Surrogate-model predictions for real and hypothetical materials (not simulated directly).

| compound | space group | method | work function Φ [eV] |
|---|---|---|---|
| (0001)-oriented LuRb14Cs14Se9 surface | R-3m | ML-r2SCAN+rVV10 | 2.14 |
| (10-12)-oriented NbMgSc3P5 surface | P63mc | ML-r²SCAN | 4.14 |